These calculated values have been blurred a little, so none is exact.

The conduction band offset E_c(La₄Ti₃O₁₂) − E_c(TiO₂) that approximate r2SCAN+rVV10 with HSE06 band edges assigns to the La₄Ti₃O₁₂ (011̄2) [R3̄]/TiO₂ (101) [P4₂/mnm] interface is 1.0 eV.
The conduction band offset E_c(PtAs₂) − E_c(YInO₃) for the PtAs₂ (100) [Pa3̄]/YInO₃ (101̄0) [P6₃cm] interface, according to approximate r2SCAN+rVV10 with HSE06 band edges, is about -0.69 eV.
At the approximate r2SCAN+rVV10 with HSE06 band edges level, the conduction band offset E_c(BeO) − E_c(SiO₂) for the BeO (112̄0) [P6₃mc]/SiO₂ (101) [I4̄2d] interface is 1.52 eV.
The approximate r2SCAN+rVV10 with HSE06 band edges functional places the conduction band offset E_c(SiGe) − E_c(WS₂) for F-43m SiGe(110) on P63/mmc WS2(0001) at about 0.18 eV.
Applied to the MgGeAs₂ (100) [I4̄2d]/Sc₂O₂S (0001) [P6₃/mmc] interface, approximate r2SCAN+rVV10 with HSE06 band edges gives the conduction band offset E_c(MgGeAs₂) − E_c(Sc₂O₂S) as -0.54 eV.
Turning to F-43m ZnSe(110) on I4/mmm La2O2Te(101), the approximate r2SCAN+rVV10 with HSE06 band edges conduction band offset E_c(ZnSe) − E_c(La₂O₂Te) amounts to about -3.0 eV.
Entry for the SnO (001) [P4/nmm]/SiC (100) [F4̄3m] interface: approximate r2SCAN+rVV10 with HSE06 band edges conduction band offset E_c(SnO) − E_c(SiC) = -0.28 eV.
The value we adopt for the approximate r2SCAN+rVV10 with HSE06 band edges conduction band offset E_c(YCuS₂) − E_c(SnO) of Pnma YCuS2(101) on P4/nmm SnO(001) is 1.32 eV.
The conduction band offset E_c(YInO₃) − E_c(PtS₂) that approximate r2SCAN+rVV10 with HSE06 band edges assigns to the YInO₃ (112̄0) [P6₃cm]/PtS₂ (0001) [P3̄m1] interface is about 1.65 eV.
For a system consisting of P42/nmc HfO2(100) on Cc Cu2SiS3(010), the approximate r2SCAN+rVV10 with HSE06 band edges conduction band offset E_c(HfO₂) − E_c(Cu₂SiS₃) is 0.8 eV.
What does approximate r2SCAN+rVV10 with HSE06 band edges give for the conduction band offset E_c(MgAl₂O₄) − E_c(SmSF) of the MgAl₂O₄ (100) [Fd3̄m]/SmSF (001) [P4/nmm] interface (remark: 4f levels left out)? 3.06 eV.
For the BaSe₃ (001) [P4̄2₁m]/SiO₂ (001) [P4₁2₁2] interface, approximate r2SCAN+rVV10 with HSE06 band edges gives the conduction band offset E_c(BaSe₃) − E_c(SiO₂) as about -1.87 eV.
Next is the BN (0001) [P6₃/mmc]/NaAlF₄ (010) [Cmcm] interface, where approximate r2SCAN+rVV10 with HSE06 band edges puts the conduction band offset E_c(BN) − E_c(NaAlF₄) at about -0.59 eV.
In approximate r2SCAN+rVV10 with HSE06 band edges, the conduction band offset E_c(Li₂S) − E_c(Sr₂NBr) associated with Fm-3m Li2S(111) on R-3m Sr2NBr(0001) is about 2.48 eV.
Turning to Pnnm FeP2(010) on Pm-3m Ca3SnO(110), the approximate r2SCAN+rVV10 with HSE06 band edges conduction band offset E_c(FeP₂) − E_c(Ca₃SnO) amounts to about 0.04 eV.
If you need the conduction band offset E_c(AlSb) − E_c(LaOS) for the AlSb (110) [F4̄3m]/LaOS (201) [Cmce] interface, approximate r2SCAN+rVV10 with HSE06 band edges gives 0.31 eV.
For a system consisting of the GaAs (110) [F4̄3m]/FeAs₂ (010) [Pnnm] interface, the approximate r2SCAN+rVV10 with HSE06 band edges conduction band offset E_c(GaAs) − E_c(FeAs₂) is 0.06 eV.
Entry for the InSb (110) [F4̄3m]/Sm₂O₂Se (011̄1) [P3̄m1] interface (remark: 4f levels left out): approximate r2SCAN+rVV10 with HSE06 band edges conduction band offset E_c(InSb) − E_c(Sm₂O₂Se) = about -1.79 eV.
